Approximate values from a learned model (not calculations)

Ti₂MnN in P6₃/mmc by ML-DFT-r2SCAN => shear modulus μ 98 GPa
MgCu₄NiGe₂Se₈ in C2/m by ML-r²SCAN+rVV10 => shear modulus μ 26.0 GPa
Si8As8Se7O21 in C2221 by ML-DFT-r2SCAN => shear modulus μ 13.3 GPa
Ir₄Co₃Au in R3m by ML-DFT-r2SCAN => shear modulus μ 112 GPa
Sc₅Au₂Si₂ in R3̄m by ML-DFT-PBEsol => shear modulus μ 37.2 GPa
V₅Mo₄Al in P4/mmm by ML-r²SCAN+rVV10 => shear modulus μ 74 GPa
Sc₃Al₃B₆Te₂O₂₂ in P1̄ by ML-DFT-r2SCAN => shear modulus μ 87 GPa
Sr₉Np₂N₁₃ in C2 by ML-DFT-r2SCAN => shear modulus μ 40.6 GPa
Li₄Y₇HoIn₂ in P6₃mc by ML-DFT-r2SCAN => shear modulus μ 25.4 GPa
Rh₂InSn in I4/mmm by ML-DFT-r2SCAN => shear modulus μ 54 GPa
Ni₂PtSe₆ in C2/m by ML-r²SCAN+rVV10 => shear modulus μ 23.9 GPa
U₃HfB₄ in Pmm2 by ML-DFT-r2SCAN => shear modulus μ 108 GPa
KBa₄B₃N₆ in Im3̄m by ML-DFT-r2SCAN => shear modulus μ 28.7 GPa
ScPd6Sn2 in C2/m by ML-DFT-r2SCAN => shear modulus μ 35.8 GPa
LiSc₇Al₂Sn in Amm2 by ML-DFT-r2SCAN => shear modulus μ 41.7 GPa
ErMgLa in Cmce by ML-DFT-r2SCAN => shear modulus μ 19.2 GPa
LiTi2Fe2Rh4Ga3 in P-3m1 by ML-DFT-PBEsol => shear modulus μ 98 GPa
YZn₂AgIrPt₆ in P3̄m1 by ML-DFT-r2SCAN => shear modulus μ 66 GPa
Mn₈Sn₇GeMo₈O₄₈ in P4₂nm by ML-r²SCAN+U+rVV10 => shear modulus μ 93 GPa
Y₂Hf₃CN₄ in R3̄m by ML-DFT-r2SCAN => shear modulus μ 174 GPa
Ca₂AgAsSe in P6̄m2 by ML-r²SCAN+rVV10 => shear modulus μ 33.8 GPa
Mg₂BeZn₆Hg₆Te₁₅ in P1̄ by ML-r²SCAN+rVV10 => shear modulus μ 17.5 GPa
Ag₄AuAl₄ in I4/mmm by ML-DFT-r2SCAN => shear modulus μ 32.5 GPa
Sr3Y2Ni8B5 in P-3 by ML-DFT-r2SCAN => shear modulus μ 39.2 GPa